Machine-learning estimates, not calculations

Task: estimate the ML-predicted r2SCAN+rVV10 result for Imma BaAg2(011) with a Fm-3m Co(111) overlayer.
Answer: work of separation 1.91 J/m2